Q: What does ML-r2SCAN meta-GGA give for Ba2NaInO4 (P4/mmm)?
A: The bulk modulus is 81 GPa.